Machine-learning estimates, not calculations

We ran ML-HSE06 on Be-site W with an adjacent Be vacancy in the 0 charge state in wurtzite BeO and found that its rate-limiting migration barrier is 3.15 eV. When a nearest-neighbor pair of carbon at an arsenic site and silver at an aluminum site in zinc-blende AlAs in F-43m is calculated with surrogate HSE06, the complex binding energy, Ag_Al(-2) + C_As(-1) → Ag_Al–C_As(-3) is -0.8 eV. We ran surrogate HSE06 on the Zn-on-Si substitution and Mg substituting for Si on neighbouring sites in low quartz (SiO2) and found that its defect-pair binding energy for Mg_Si(-2) + Zn_Si(-2) → Mg_Si–Zn_Si(-4) is -2.71 eV. We ran ML-HSE06 on the Zr vacancy next to one Lu atom in place of a host Zr atom in HfZrO4 in Pc (an ordered alloy) (remark: shallow levels aren't counted) and found that its depth of the 0/-1 level below the CBM is 4.51 eV. When Al on Sn's site next to Ti on Sn's site in rutile SnO2 is calculated with surrogate HSE06, the binding energy (positive if they attract) (Al_Sn(0) + Ti_Sn(+1) → Al_Sn–Ti_Sn(+1)) is 0.47 eV. We ran surrogate HSE06 on Mg on Ga's site next to interstitial Ga in β-Ga2O3 and found that its binding energy (positive if they attract) (Fermi level at mid-gap) is 2 eV. We ran ML-predicted HSE06 on a complex of In in place of one Si atom and Mg substituting for Si in β-Si3N4 and found that its reaction energy gain for In_Si(-1) + Mg_Si(0) → In_Si–Mg_Si(-1) is 0.48 eV. We ran ML-r2SCAN on vacancy-mediated As diffusion in Si in Fd-3m (diamond-cubic, on Si's site, paired with a vacancy of Si, charge -2) and found that its migration enthalpy is 1.16 eV. When interstitial S carrying total charge +2 in AlN (wurtzite) is calculated with surrogate r2SCAN, the migration energy is 1.54 eV. We ran ML-estimated HSE06 on N on As's site next to Si on In's site in CuAu-I ordered InGaAs2 in P-4m2 (an ordered alloy) (remark: shallow levels aren't counted) and found that its +1/-1 level, VBM-referenced is 0.59 eV. When Hf on the Zr sublattice immediately neighbouring W at a site normally held by Zr in monoclinic ZrO2 is calculated with estimated HSE06, the stabilization energy of the pair in Hf_Zr(0) + W_Zr(+2) → Hf_Zr–W_Zr(+2) is 0.05 eV. We ran surrogate HSE06 on S_i, q = 0 in SnO (tetragonal) and found that its migration barrier is 0.89 eV.